Learned estimates of DFT results for real and hypothetical materials (not simulated directly):

crystalline MoTiC2 on top of a-ZrO2
functional: ML-r2SCAN
remark: a learned potential made the glass
unrelaxed work of separation: 1.48 J/m²

CuMg2AuS4 (space group Pna2_1, orthorhombic)
functional: ML-r2SCAN
electronic permittivity by r2SCAN: 8.2